Learned estimates of DFT results for materials that may not exist:

ML-r²SCAN+rVV10 gives the (S_Se + Se_S) defect complex in Ga2SeS2 (space group I4_1md) (charge: 0) a ΔE for site exchange of a nearby atom pair of 0.2 eV.
ML-r2SCAN meta-GGA predicts that BaSrCaWO6 (space group Pc) has a predicted bandgap of 3.5 eV.